Estimates for ideal, clean interfaces

Q: What does ML-predicted r2SCAN+rVV10 give for a film of R-3m RbHoS2 (10-14) on F-43m InP (110)?
A: The ideal work of separation is 0.62 J/m2.

Task: estimate the ML-predicted r2SCAN+rVV10 result for a film of Fd-3m YPt2 (110) on P2_1/c LaTaO4 (100) (remark: this method failed a lab check: work of separation).
Answer: ideal work of separation 1.5 J/m2

Q: What does ML-predicted r2SCAN+rVV10 give for a film of Fm-3m Ag (111) on I4/mmm Y2BiO2 (101)?
A: The ideal work of separation is 1.01 J/m2.

Q: What does ML-predicted r2SCAN+rVV10 give for a film of Fm-3m ScAs (100) on I4/mcm SrS2 (001) (remark: this method failed a lab check: work of separation)?
A: The ideal work of separation is 0.99 J/m2.

Q: What does ML-predicted r2SCAN+rVV10 give for a film of P6_3/mmc Mg (0001) on Fm-3m K2Pt (110) (remark: this method failed a lab check: work of separation)?
A: The ideal work of separation is 1.12 J/m2.

Q: What does ML-predicted r2SCAN+rVV10 give for Pd(111) on MgSiN2(100) (β-NaFeO2 structure) (remark: this method failed its lab check)?
A: The ideal work of separation is 2.3 J/m2.

Q: What does ML-predicted r2SCAN+rVV10 give for a film of Fm-3m YSe (100) on Cmcm YGe (001)?
A: The ideal work of separation is 1.22 J/m2.

Q: What does ML-predicted r2SCAN+rVV10 give for a film of Pm-3m BaNbO3 (111) on C2/c BiO2 (100) (remark: this method failed a lab check: work of separation)?
A: The ideal work of separation is 5.63 J/m2.

Q: What does ML-predicted r2SCAN+rVV10 give for I4/mcm Mo5Ge3(101) on Pm-3m PrHg(111)?
A: The ideal work of separation is 2.69 J/m2.

Q: What does ML-predicted r2SCAN+rVV10 give for a film of P4_2/nmc HfO2 (001) on Cmc2_1 Gd3GaO6 (110)?
A: The ideal work of separation is 1.69 J/m2.

Task: estimate the ML-predicted r2SCAN+rVV10 result for a film of P-42_1m BaS3 (100) on P-3m1 MgO2H2 (0001).
Answer: ideal work of separation 0.24 J/m2

Q: What does ML-predicted r2SCAN+rVV10 give for a film of Pnma HfSi (001) on C2/c Nb2O5 (111) (remark: this method failed a lab check: work of separation)?
A: The ideal work of separation is 1.76 J/m2.

Task: estimate the ML-predicted r2SCAN+rVV10 result for a film of Fm-3m LaMg3 (111) on P4/mmm FePt (001).
Answer: ideal work of separation 3.06 J/m2

Task: estimate the ML-predicted r2SCAN+rVV10 result for a film of P4_132 Ta3Al2C (100) on I4/m Nb5Se4 (100).
Answer: ideal work of separation 1.68 J/m2

Task: estimate the ML-predicted r2SCAN+rVV10 result for a film of P6_3/mcm Ti5Si3 (10-10) on Pnma GdAlO3 (001) (remark: this method failed a lab check: work of separation).
Answer: ideal work of separation 2.62 J/m2

Q: What does ML-predicted r2SCAN+rVV10 give for a film of Cmcm KCuO2 (110) on P-3m1 HfS2 (0001)?
A: The ideal work of separation is 0.28 J/m2.

Q: What does ML-predicted r2SCAN+rVV10 give for a film of P2_1/c MoO2 (100) on Pm-3m ZrRh3 (110)?
A: The ideal work of separation is 2.25 J/m2.

Task: estimate the ML-predicted r2SCAN+rVV10 result for a film of F-43m AlSb (111)B on P6_3/m Si3N4 (10-10).
Answer: ideal work of separation 2.05 J/m2

Task: estimate the ML-predicted r2SCAN+rVV10 result for a film of P2_1/c Co2Al9 (001) on I-4m2 KGa3 (112) (remark: this method failed a lab check: work of separation).
Answer: ideal work of separation 1.81 J/m2

Task: estimate the ML-predicted r2SCAN+rVV10 result for Fm-3m Co2FeAl(110) on Fd-3m YPt2(110).
Answer: ideal work of separation 3.39 J/m2

Task: estimate the ML-predicted r2SCAN+rVV10 result for a film of P-6m2 TaN (10-10) on I4/mcm SrS2 (112) (remark: this method failed a lab check: work of separation).
Answer: ideal work of separation 0.96 J/m2

Task: estimate the ML-predicted r2SCAN+rVV10 result for a film of P-6m2 NbN (10-10) on P6_3/mmc ScTe (10-11).
Answer: ideal work of separation 2.14 J/m2

Task: estimate the ML-predicted r2SCAN+rVV10 result for a film of I4/m Ti4O5 (101) on P6_3/m Sr3GaN3 (0001) (remark: this method failed a lab check: work of separation).
Answer: ideal work of separation 2.66 J/m2

Task: estimate the ML-predicted r2SCAN+rVV10 result for a film of I-42d SiO2 (100) on Fddd Ag2SeO4 (011).
Answer: ideal work of separation 1.49 J/m2

Q: What does ML-predicted r2SCAN+rVV10 give for a film of I-42m V3S (110) on P4_2/mnm RuO2 (110)?
A: The ideal work of separation is 4.04 J/m2.

Task: estimate the ML-predicted r2SCAN+rVV10 result for a film of Pmmn Ag3Sn (100) on Im-3m W (100).
Answer: ideal work of separation 3.34 J/m2

Q: What does ML-predicted r2SCAN+rVV10 give for Im-3m Fe(110) on Fm-3m ZrO2(111) (remark: this method failed a lab check: work of separation)?
A: The ideal work of separation is 1.59 J/m2.

Q: What does ML-predicted r2SCAN+rVV10 give for a film of P6_3mc ZnO (11-20) on Cmc2_1 Rb2S3 (010)?
A: The ideal work of separation is 0.8 J/m2.

Task: estimate the ML-predicted r2SCAN+rVV10 result for a film of Fm-3m Rh (100) on F-43m AlSb (100) (remark: this method failed a lab check: work of separation).
Answer: ideal work of separation 3.74 J/m2

Task: estimate the ML-predicted r2SCAN+rVV10 result for a film of F-43m ScNiSb (110) on Pnma SrTa2O6 (001).
Answer: ideal work of separation 1.32 J/m2

Q: What does ML-predicted r2SCAN+rVV10 give for Fm-3m LaH2(111) on Fm-3m VN(100)?
A: The ideal work of separation is 1.7 J/m2.

Q: What does ML-predicted r2SCAN+rVV10 give for a film of Pnma Sr3SiO (010) on Fm-3m RbBr (100)?
A: The ideal work of separation is 0.42 J/m2.